{"compound": "a-Pb34W16H50 (at.%)", "method": "ML-r²SCAN", "remark": "a learned potential made the glass", "gravimetric density [g/cm^3]": 9.31}
{"compound": "Ba2PuHfO6", "space_group": "Pc", "method": "ML-r²SCAN", "effective mass of electrons [m_0]": 18.8}
{"compound": "amorphous Si84La9Al7 oxynitride with 48% N", "method": "ML-r²SCAN with HSE06's shift", "remark": "a learned potential made the glass; this method failed a lab check", "estimated optical band gap (Tauc) [eV]": 5.03}
{"compound": "Ta6Be2B4MoC2", "space_group": "P63/mmc", "method": "ML-r²SCAN", "G-modulus [GPa]": 217}
{"compound": "film of 4H silicon carbide (10-10) on zinc oxide (11-20) (P63mc)", "method": "ML-r²SCAN+rVV10 with HSE06 band edges", "valence band offset ΔEv (positive if lower in the substrate) [eV]": 1.19}
{"compound": "Ni3GeSe3S4", "space_group": "P-1", "method": "ML-HSE", "estimated bandgap energy [eV]": 0.09}
{"compound": "C10H9N3O2S2", "space_group": "I-4", "system": "(211) face", "method": "ML-r²SCAN+rVV10", "ionization potential (IP) [eV]": 5.57}
{"compound": "Sr3Sn2O5", "space_group": "Immm", "method": "ML-PBEsol+U", "total (electronic + ionic) dielectric constant": 27.9}
{"compound": "ZnSn(SO4)2", "space_group": "R-3", "system": "temperature: 300", "method": "ML-r²SCAN", "average lattice thermal conductivity κL at 300 K without isotope scattering (Boltzmann transport equation, r2SCAN) [W/mK]": 1.18}
{"compound": "AgTaO3/BiAlO3 on LaAl0.5Ga0.5O3(001)", "method": "an ML model of a dielectric-dependent hybrid with spin–orbit coupling", "remark": "this method failed a lab check", "valence band offset ΔEv (positive if lower in the second layer) [eV]": 0.10}
{"compound": "magnesium titanate (01-12) (R-3)/thallium bromide (100) (Pm-3m) interface", "method": "ML-r²SCAN+rVV10", "remark": "this method failed a lab check", "interfacial work of separation [J m-2]": 0.43}
{"compound": "single-layer antimony telluride on an iridium oxide (110) electrode", "method": "ML-r²SCAN+rVV10 with HSE06 band edges", "remark": "this method failed a lab check", "n-type Schottky barrier height [eV]": 0.07}
{"compound": "GeSeTe", "space_group": "P-1", "method": "ML-r²SCAN+D4", "heat of formation [eV atom⁻¹]": -0.15}
{"compound": "InTa3O9", "space_group": "Pnma", "system": "point defect W_Ta, Δμ at the growth limit of lowest defect ΔHf", "method": "ML-r²SCAN with HSE06 band edges", "remark": "further charges may be stable", "defect formation energy at mid-gap [eV]": -0.51}
{"compound": "TmNbAs", "space_group": "Pmma", "method": "ML-GGA-PBEsol", "bulk elastic modulus [GPa]": 125}
{"compound": "antimony (0001) (R-3m)/gallium selenide (0001) (P-6m2)", "method": "ML-r²SCAN+rVV10 with HSE06 band edges", "remark": "this method failed a lab check", "n-type Schottky barrier height [eV]": 0.54}